Machine-learning estimates, not calculations

ML-HSE06 predicts that Va_O-Na_Hf in baddeleyite-type hafnia has an E_b (isolated defects minus complex) for neutral pair from neutral constituents of 6.95 eV.

ML-predicted HSE06 gives N_C-Mo_C in zinc-blende silicon carbide an E_b (isolated defects minus complex) for Mo_C[0] + N_C[+] -> (Mo_C-N_C)[+] of 0.25 eV.